ML-r2SCAN+rVV10 predicts that Ba2SmInSe5 (space group Cmc21) (remark: without LO-TO splitting) has a highest phonon wavenumber at q = 0 (without LO–TO splitting) of 242 cm⁻¹.
ML-DFT-r2SCAN gives Zn3InGaO6 (space group R3m) (remark: without LO-TO splitting) a highest phonon wavenumber at q = 0 (without LO–TO splitting) of 643 cm⁻¹.
ML-DFT-r2SCAN gives IrTiAs2O6N2 (space group P-1) (remark: without LO-TO splitting) a highest phonon wavenumber at q = 0 (without LO–TO splitting) of 1050 cm⁻¹.
ML-PBEsol+U gives KEuPdS3 (space group C2/m) (remark: without LO-TO splitting) a highest phonon wavenumber at q = 0 (without LO–TO splitting) of 348 cm⁻¹.
ML-DFT-r2SCAN predicts that zinc fluorogermanate (space group R-3) (remark: without LO-TO splitting) has a highest phonon wavenumber at q = 0 (without LO–TO splitting) of 655 cm⁻¹.
ML-r2SCAN+rVV10 gives Ge2N3H (space group Cmc21) (remark: without LO-TO splitting) a highest phonon wavenumber at q = 0 (without LO–TO splitting) of 3233 cm⁻¹.
ML-DFT-r2SCAN gives CsRbNa2S2 (space group P21/c) (remark: without LO-TO splitting) a highest phonon wavenumber at q = 0 (without LO–TO splitting) of 251 cm⁻¹.
ML-r2SCAN+rVV10 predicts that Rb3SbS3 (space group P213) (remark: without LO-TO splitting) has a highest phonon wavenumber at q = 0 (without LO–TO splitting) of 341 cm⁻¹.
ML-DFT-r2SCAN gives Nd2DyVO7 (space group Cmc21) (remark: without LO-TO splitting) a highest phonon wavenumber at q = 0 (without LO–TO splitting) of 869 cm⁻¹.
ML-DFT-r2SCAN gives Na9Np12AlV3O45 (space group P1) (remark: without LO-TO splitting) a highest phonon wavenumber at q = 0 (without LO–TO splitting) of 884 cm⁻¹.
ML-r2SCAN+U predicts that Na6CdO4 (space group P63mc) (remark: without LO-TO splitting) has a highest phonon wavenumber at q = 0 (without LO–TO splitting) of 479 cm⁻¹.
ML-r2SCANh gives Gd2Zn2O5 (space group Pna21) (remark: without LO-TO splitting) a highest phonon wavenumber at q = 0 (without LO–TO splitting) of 638 cm⁻¹.
ML-r2SCANh predicts that Sr2PtTiO6 (space group I4/m) (remark: without LO-TO splitting) has a highest phonon wavenumber at q = 0 (without LO–TO splitting) of 820 cm⁻¹.
ML-DFT-HSE06 predicts that NaZr2N3 (space group P-3m1) (remark: without LO-TO splitting) has a highest phonon wavenumber at q = 0 (without LO–TO splitting) of 673 cm⁻¹.
ML-r2SCAN+rVV10 predicts that Ba5SO4 (space group Immm) (remark: without LO-TO splitting) has a highest phonon wavenumber at q = 0 (without LO–TO splitting) of 361 cm⁻¹.
ML-DFT-r2SCAN predicts that C13H16FN5O2S2 (space group P-1) (remark: without LO-TO splitting) has a highest phonon wavenumber at q = 0 (without LO–TO splitting) of 3241 cm⁻¹.